Machine-learning estimates, not calculations

crystal & theory & remark & work of separation [J/m²] \\
\hline
AgMg(110)/MoSi$_2$(001) interface & ML-estimated r2SCAN+rVV10 & this method has passed no lab check, and failed one on pairs that react & 2.16 \\
cubic BaSnO$_3$(110)/orthorhombic GdAlO$_3$(100) & ML-estimated r2SCAN+rVV10 & - & 2.06 \\